Crystal & Symmetry & Method & Universal anisotropy index \\
\hline
SrGeSe$_{2}$ & P2$_{1}$/c & ML-r2SCAN+rVV10 & 1.5 \\